All values below are estimates from a machine-learned model of what the named method would give, not calculations or measurements. Some random noise has been added.

At the surrogate r²SCAN level, the relaxed work of separation (impurity left on the energetically preferred surface) for the In(101)/TiSi-terminated Mn5Si3-type Ti5Si3(10-11) junction incorporating Mg at a coverage of 1.17 ML (remark: not checked against measurements) is 1.4 J/m^2.
Note on the Fe interstitial at the Si(111) face beneath a layer of HfIr3 (remark: an idealized interface): segregation energy (minimum dopant energy over interface sites minus its energy within the semiconductor) with surrogate r²SCAN is -2.8 eV.
System: a F atom occupying a C lattice site next to a F atom occupying a C lattice site in zinc-blende silicon carbide; functional: surrogate HSE06; binding energy (positive if they attract) (between neutral defects): 2.0 eV.
Surrogate r²SCAN | an interface between a-Al0.6Si0.4O1.7 and Si(001) containing the Sn-on-Si substitution (remark: an idealized interface; a learned potential made the glass) | segregation energy per atom (most stable interface position minus a position inside the semiconductor) | about 0.2 eV
Within surrogate HSE06, the E_b (energy cost of separating the pair) for neutral defects for a Mn–F defect pair (Mn_{Al}–F_{i}) in zinc blende aluminum arsenide comes to 1.3 eV.
For reference, the surrogate HSE06 binding energy Eb for neutral defects (positive means attraction) for a N–O defect pair (NGe–OGe) in Ge is about 1.5 eV.
For a layer of Co(0001) on a substrate of ZrO2(-111) (baddeleyite type) with an amount of Cl equivalent to 0.18 ML sandwiched between them (remark: this method failed a lab check: a work of adhesion's change between two substrates), the relaxed separation energy per unit area at the surrogate r2SCAN+rVV10 level of theory is about 0.54 J/m^2.
Evaluating the dopant segregation energy (best interface site relative to the semiconductor interior, negative if the interface is preferred) for substitutional Se on the Ge site at the junction of TaC (rock salt) and Ge(001) (remark: an idealized interface) with surrogate r²SCAN gives -1.9 eV.
Applied to Cd(0001) bonded to B-terminated aluminium diboride-type ZrB2(0001) with 2.9 atoms/nm² of B in between (remark: not checked against measurements), surrogate r²SCAN gives the relaxed separation work (lower of the values for leaving the impurity on the film or on the substrate) as 0.70 J/m^2.
Applied to diamond-cubic germanium (Fd-3m) containing a single B interstitial attached to a vacancy with four S on neighbouring lattice sites, surrogate HSE06 gives the trap binding energy (last interstitial only, all species neutral, positive if trapped) as 3.4 eV.
For the binding energy (positive if they attract) (between neutral defects) of the complex formed by the palladium interstitial and arsenic on the selenium site in 2H-WSe2, surrogate HSE06 yields 1.3 eV.
Method: surrogate r²SCAN; property: segregation energy (final minus initial energy as the dopant leaves the semiconductor interior for the best interface site); structure: an interstitial N atom at the Ni3Si/Ge(110) interface (remark: an idealized interface); value: about -1.4 eV.
This section concerns rock salt-type HfC(001) covered first with 0.38 ML of Si and then with Fe(110) (remark: this method has passed no lab check, and failed one on pairs that react), whose separation energy per unit area (after relaxation, impurity kept on the side that minimizes the energy) in surrogate r2SCAN+rVV10 is about 2.8 J/m^2.
Checked the surrogate r²SCAN film-substrate work of separation (including relaxation, with the impurity remaining on the surface where it is more stable) for Au(111) bonded to rock salt-type BaO(001) with 3.8e14 Cl atoms per square centimetre in between (remark: not checked against measurements) and got 0.48 J/m^2.
Surrogate r²SCAN puts the work of separation for Re(0001) deposited over 11.7 C atoms per square nanometre on monoclinic tungsten trioxide-type WO3(010) (remark: not checked against measurements) at 0.14 J/m^2.
The entry for Ag(111)/B-terminated aluminium diboride-type VB2(0001) with 0.86 ML of B between film and substrate (remark: this method has passed no lab check, and failed one on pairs that react) records the surrogate r2SCAN+rVV10 impurity-modified work of separation as 2.1 J/m^2.
Note on the NiAl(110)/rhombohedral oxyfluoride-type YOF(0001) stack with 9.1 atoms of O per square nanometre between the layers (remark: not checked against measurements): work of separation (relaxed separated slabs minus the joined interface, per unit area, with the impurity on its preferred side) with surrogate r²SCAN is 0.7 J/m^2.
